A fitted model's guesses for known or invented materials (not calculations).

Within ML-r2SCAN and r2SCAN+rVV10, triclinic Cd9Zn9Se8S8Cl4 (P1, #1) is found to have a static dielectric constant ε0 of 8.9.
Within ML-r2SCAN+rVV10, a film of Ge(110) on FeAs2(101) (remark: this method failed a lab check) is found to have an interface separation energy of 1.92 J/m^2.
the 1L PdSe2/Ag(100) interface was studied in ML-r2SCAN+rVV10 with HSE06 band edges (remark: this method failed a lab check), where its Schottky barrier height for electrons equals 0.68 eV.
Within ML-r2SCAN+rVV10, rhombohedral Na2HfO6H6 (R-3, #148) is found to have a hole effective mass mh* of 5.6 m_e.
Within ML-r2SCAN meta-GGA, Mg2ScIn2CuGePt (P1) is found to have an elastic shear modulus of 40.3 GPa.
Within ML-r2SCAN+rVV10, a-Ti67H26Si7 (2.274 g/cc) (remark: a learned potential made the glass) is found to have a modulus of elasticity in tension of 125 GPa.
A neutral Se vacancy (V_{Se}) in trigonal TiSe2 (P-3m1, #164) (Se-rich) was studied in ML-r2SCAN+rVV10, where its defect formation energy equals 2.10 eV.
the monoclinic Co4MnW3B4 (11-2) surface (Pm, #6) was studied in ML-r2SCAN meta-GGA, where its surface energy equals 3.31 J/m^2.
Within ML-HSE06 hybrid DFT, tetragonal Sr5N3F (I4/mcm, #140) is found to have a high-frequency dielectric constant of 5.18.
Rb3PdRu2SeO9 (Imm2) was studied in ML-r2SCAN+rVV10, where its conduction-band effective mass equals 6.6 m_e.
Ca5OS4 (R-3m) was studied in ML-r2SCAN meta-GGA, where its elastic shear modulus equals 45.6 GPa.
BaAgSb(0001) covered by CoSi(111), fit 2 was studied in ML-r2SCAN+rVV10 with HSE06 band edges (remark: this method failed a lab check), where its Schottky barrier height for electrons equals 0.69 eV.
Within ML-HSE06 hybrid DFT, Ti2V9Bi3Te15 (Pmmn) is found to have an estimated energy band gap of 0.62 eV.
Within ML-r2SCAN+rVV10, the rhombohedral In3YTe6 (0001) surface (R3m, #160) is found to have a surface energy of 0.11 J/m^2.
Within ML-r2SCAN meta-GGA, the a-ZrO2–largely disordered Y3Al interface (remark: a learned potential made the glass) is found to have an unrelaxed work of adhesion of 4.75 J/m^2.
rhombohedral V2Ga4O11 (R32, #155) was studied in ML-GW (G0W0@r2SCAN), where its estimated energy band gap equals 5.46 eV.
La at infinite dilution in cubic Mo (I-43m, #217) was studied in ML-r2SCAN meta-GGA, where its dissolution energy from the elemental solute equals 3.64 eV.
A dilute Ca solute in Ag (P63/mmc) was studied in ML-r2SCAN meta-GGA, where its dissolution energy from the elemental solute equals -0.42 eV.
Within ML-r2SCAN meta-GGA, crystalline Ta3Mo on amorphous Al2O3 with 7 O/nm² between them (remark: a learned potential made the glass) is found to have an unrelaxed work of adhesion of 1.86 J/m^2.
Within ML-r2SCAN meta-GGA, tetragonal TlTcZr2 (P4/mmm, #123) is found to have a plasma energy ħω_p of 3.57 eV.
MgAl2O4(110) covered by Pd4S(001) was studied in ML-r2SCAN+rVV10 with HSE06 band edges (remark: this method failed a lab check), where its Schottky barrier height for electrons equals 3.82 eV.
Within ML-HSE06 hybrid DFT, the monoclinic Bi3NaKAs3O11 (10-1) surface (C2/c, #15) (from the bulk band edges) is found to have a valence band maximum below the vacuum level of 6.28 eV.
Within ML-r2SCAN meta-GGA, cubic Ag5Pd2Ca4 (P-43m, #215) is found to have a plasma energy ħω_p of 4.03 eV.
Al3GaP4S8O8 (P63mc) (at 300 K) was studied in ML-r2SCAN meta-GGA, where its κL (isotopically pure) equals 3.15 W/(m·K).
Within ML-HSE06 hybrid DFT, monoclinic Ag2SeO3 (P2_1/c, #14) is found to have a high-frequency dielectric constant of 4.13.
Within ML-DD-RSH-CAM, a Zn vacancy (V_{Zn}) in triclinic Sn2Zn3Sr10Ge5P10 (P1, #1) (remark: further charges may be stable) is found to have an ε(0/−1) − Ev of 0.23 eV.
tetragonal Ga2MnSi (P4/nmm, #129) was studied in ML-r2SCAN meta-GGA, where its elastic shear modulus equals 60 GPa.
a-Ge20Sb10Se53S17 was studied in ML-r2SCAN+rVV10 (remark: a learned potential made the glass), where its modulus of elasticity in tension equals 14.9 GPa.
Within ML-HSE06 hybrid DFT, monoclinic W2Mo3Cu6Fe4O24 (P2_1, #4) is found to have a high-frequency dielectric constant of 5.31.
The (310) surface of Ti4Os3O14 (I-43m) was studied in an ML model of the study of adsorption in HSE06+D4 (starting from r2SCAN+rVV10's structures), where its HSE06+D4 adsorption energy of oxygen equals 1.03 eV.
Within ML-r2SCAN meta-GGA, monoclinic AuSn2Ti3Ca8 (C2/m, #12) is found to have a plasma energy ħω_p of 1.31 eV.
Within ML-r2SCAN meta-GGA, amorphous Si78Co18Sr4 oxynitride with 13% N (remark: a learned potential made the glass) is found to have a formation energy per atom of -2.56 eV/atom.